Machine-learning estimates, not calculations

Crystal; Method; Remark; Result
tetragonal HfO₂(001) covered by cubic Ge(100); estimated r²SCAN+rVV10; -; ideal work of separation (W_sep) 1 J/m2
P6/mmm HfB2(11-20) on Pnma Sr2Sn(100); estimated r²SCAN+rVV10; this method failed a lab check: work of separation; ideal work of separation (W_sep) 2 J/m2
orthorhombic BaMgF₄(010) covered by tetragonal SrS₂(112); estimated r²SCAN+rVV10; -; ideal work of separation (W_sep) 0.9 J/m2
cubic AgBr(100) covered by TiO₂(100) [P4₂/mnm]; estimated r²SCAN+rVV10; -; ideal work of separation (W_sep) 0.3 J/m2
trigonal TiS₂(0001) covered by cubic NdSe(100); estimated r²SCAN+rVV10; this method failed a lab check: work of separation; ideal work of separation (W_sep) 1.6 J/m2
cubic PbS(100) covered by loellingite FeAs₂(101); estimated r²SCAN+rVV10; -; ideal work of separation (W_sep) 1 J/m2
orthorhombic SrZnO₂(001) covered by loellingite FeAs₂(001); estimated r²SCAN+rVV10; -; ideal work of separation (W_sep) 1.6 J/m2
film of Ce(001) on ε-TaN-structured TaN(101̄1); estimated r²SCAN+rVV10; this method has passed no lab check, and failed one on pairs that react; separation work 3.3 J/m2
rhombohedral LaAlO₃(0001) covered by hexagonal Ta₅N₆(0001); estimated r²SCAN+rVV10; this method failed a lab check: work of separation; ideal work of separation (W_sep) 2.7 J/m2
rhombohedral Ba₃As₂O₈(0001) covered by hexagonal Zr(101̄1); estimated r²SCAN+rVV10; this method failed a lab check: work of separation; ideal work of separation (W_sep) 0.8 J/m2
cubic Ca(100) covered by L12 ScRh₃(111); estimated r²SCAN+rVV10; -; ideal work of separation (W_sep) 2.3 J/m2
Pm-3m ScPd3(111) on Pmmn Cu3Al(001); estimated r²SCAN+rVV10; -; ideal work of separation (W_sep) 3.4 J/m2
film of Al(111) on B-terminated Mo₂B(001); estimated r²SCAN+rVV10; this method has passed no lab check, and failed one on pairs that react; separation work 3.2 J/m2
Im-3m Cr(100) on Fm-3m PbTe(100); estimated r²SCAN+rVV10; this method failed a lab check: work of separation; ideal work of separation (W_sep) 1.6 J/m2
P63/mmc Pt2Si3(0001) on R-3m Bi(0001); estimated r²SCAN+rVV10; -; ideal work of separation (W_sep) 0.9 J/m2
tetragonal Pd₄S(110) covered by cubic Cu₃Au(100); estimated r²SCAN+rVV10; -; ideal work of separation (W_sep) 3.5 J/m2
monoclinic CuAl(101̄) covered by orthorhombic ScGe(010); estimated r²SCAN+rVV10; -; ideal work of separation (W_sep) 2.4 J/m2
Pm-3m LaB6(111) on R-3m Sr3V2O8(0001); estimated r²SCAN+rVV10; this method failed a lab check: work of separation; ideal work of separation (W_sep) 0.9 J/m2
R-3c NaNO3(0001) on I-42d SiO2(101); estimated r²SCAN+rVV10; -; ideal work of separation (W_sep) 1.6 J/m2
orthorhombic BaZnF₄(010) covered by cubic CsF(100); estimated r²SCAN+rVV10; -; ideal work of separation (W_sep) 0.5 J/m2
P-3m1 PtTe2(0001) on P63/mmc ZrNi3(0001); estimated r²SCAN+rVV10; -; ideal work of separation (W_sep) 1.9 J/m2
monoclinic Y₂Si₂O₇(010) covered by hexagonal PdTe(101̄0); estimated r²SCAN+rVV10; this method failed a lab check: work of separation; ideal work of separation (W_sep) 0.5 J/m2
cubic AuZn(100) covered by B2 TbMg(100); estimated r²SCAN+rVV10; -; ideal work of separation (W_sep) 3.2 J/m2
film of RuAl(110) on α-silicon nitride-structured Si₃N₄(101̄0); estimated r²SCAN+rVV10; this method failed its lab check; separation work 2.7 J/m2
tetragonal SnF₄(001) covered by α-Pt₂Si(100); estimated r²SCAN+rVV10; this method failed a lab check: work of separation; ideal work of separation (W_sep) 0.4 J/m2
fcc Pd(111) covered by cubic BaMoO₃(100); estimated r²SCAN+rVV10; -; ideal work of separation (W_sep) 2.2 J/m2
rhombohedral MgPdF₆(011̄2) covered by trigonal SiO₂(101̄0); estimated r²SCAN+rVV10; -; ideal work of separation (W_sep) 2.2 J/m2
hexagonal PdTe(101̄0) covered by hexagonal Sm(0001); estimated r²SCAN+rVV10; -; ideal work of separation (W_sep) 2.6 J/m2
bcc Li(111) covered by fcc Th(111); estimated r²SCAN+rVV10; -; ideal work of separation (W_sep) 1.2 J/m2
orthorhombic Cu₃Ge(100) covered by hexagonal PtSb(101̄0); estimated r²SCAN+rVV10; -; ideal work of separation (W_sep) 1.4 J/m2
monoclinic LaTaO₄(001) covered by cubic Co₂MnSi(110); estimated r²SCAN+rVV10; this method failed a lab check: work of separation; ideal work of separation (W_sep) 1 J/m2
film of CuPd(110) on VC(110); estimated r²SCAN+rVV10; this method has passed no lab check, and failed one on pairs that react; separation work 3.9 J/m2